Surrogate-model predictions

Calculations on Na(110) [Im-3m]/ZrOS(110) [P2_13] with estimated r2SCAN+rVV10 (remark: this method failed a lab check: work of separation) yield a work of separation W_sep of 1 J/m².

With estimated r2SCAN+rVV10, we obtain for Ti2N(110) [P4_2/mnm]/LaSb(100) [Fm-3m] a work of separation W_sep of 1.9 J/m².

Calculations on Ti2N(111) [P4_2/mnm]/Zr2InN(0001) [P6_3/mmc] with estimated r2SCAN+rVV10 yield a work of separation W_sep of 3.8 J/m².

With estimated r2SCAN+rVV10, we obtain for Im-3m Cr(100) on Cmce CoGe2(111) a work of separation W_sep of 3.1 J/m².

Calculations on P63/mmc Tm(0001) on F-43m BN(110) with estimated r2SCAN+rVV10 (remark: this method failed a lab check: work of separation) yield a work of separation W_sep of 2.4 J/m².

With estimated r2SCAN+rVV10, we obtain for Hf(0001) bonded to Ti-terminated CaTiO3(010) (orthorhombic perovskite structure) (remark: this method failed a lab check: a work of adhesion's change between two substrates) a work of separation W_sep of 2.8 J/m².

With estimated r2SCAN+rVV10, we obtain for AuSn4(110) [Ccce]/BaNb4O6(001) [P4/mmm] a work of separation W_sep of 0.8 J/m².

With estimated r2SCAN+rVV10, we obtain for TaB2(0001) [P6/mmm]/Ag(111) [Fm-3m] a work of separation W_sep of 3.3 J/m².

Calculations on Nb3Ge(110) [Pm-3n]/MoO2(101) [P4_2/mnm] with estimated r2SCAN+rVV10 yield a work of separation W_sep of 3.6 J/m².

Calculations on Nb4AlC3(0001) [P6_3/mmc]/SrAu2O4(112) [I4_1/a] with estimated r2SCAN+rVV10 (remark: this method failed a lab check: work of separation) yield a work of separation W_sep of 5.5 J/m².

Calculations on AlGaN2(100) [Pmc2_1] [wurtzite (11-20)]/CdSe(110) [F-43m] with estimated r2SCAN+rVV10 yield a work of separation W_sep of 0.7 J/m².

Calculations on TaN(10-10) [P-62m]/Pt2Si(100) [I4/mmm] with estimated r2SCAN+rVV10 yield a work of separation W_sep of 3.3 J/m².

With estimated r2SCAN+rVV10, we obtain for Fm-3m Au(111) on F-43m BN(100) (remark: this method failed a lab check: work of separation) a work of separation W_sep of 1.4 J/m².

With estimated r2SCAN+rVV10, we obtain for Rh(111) [Fm-3m]/HoTe(100) [Fm-3m] a work of separation W_sep of 2.8 J/m².

Calculations on TiB2(10-11) [P6/mmm]/Nb2Se3(10-1) [P2_1/m] with estimated r2SCAN+rVV10 yield a work of separation W_sep of 1.2 J/m².

Calculations on Mg(0001) [P6_3/mmc]/Na2Se(111) [Fm-3m] with estimated r2SCAN+rVV10 (remark: this method failed a lab check: work of separation) yield a work of separation W_sep of 0.3 J/m².

With estimated r2SCAN+rVV10, we obtain for VTc(100) [Pm-3m]/Li3PO4(101) [Pnma] (remark: this method failed a lab check: work of separation) a work of separation W_sep of 1.2 J/m².

Calculations on Th(110) [Fm-3m]/ScB2(10-11) [P6/mmm] with estimated r2SCAN+rVV10 yield a work of separation W_sep of 2.7 J/m².

With estimated r2SCAN+rVV10, we obtain for Ir2Si(100) [Pnma]/LaCu2(10-11) [P6/mmm] a work of separation W_sep of 3.5 J/m².

Calculations on Mo3Ga(110) [Pm-3n]/GaGeTe(0001) [R-3m] with estimated r2SCAN+rVV10 (remark: this method failed a lab check: work of separation) yield a work of separation W_sep of 1.6 J/m².

Calculations on Cu(100) [Fm-3m]/Cu3VSe4(100) [P-43m] with estimated r2SCAN+rVV10 (remark: this method failed a lab check: work of separation) yield a work of separation W_sep of 1.1 J/m².

Calculations on Cu2CdGeSe4(103) [I-42m]/Cu2ZnGeSe4(103) [I-42m] with estimated r2SCAN+rVV10 yield a work of separation W_sep of 1.2 J/m².

With estimated r2SCAN+rVV10, we obtain for Fm-3m TiC(100) on R-3m B6As(0001) (remark: this method failed a lab check: work of separation) a work of separation W_sep of 2.7 J/m².

With estimated r2SCAN+rVV10, we obtain for Cr(110) bonded to Ca-terminated CaZrO3(010) (orthorhombic perovskite structure) (remark: this method failed a lab check: a work of adhesion's change between two substrates) a work of separation W_sep of 1.3 J/m².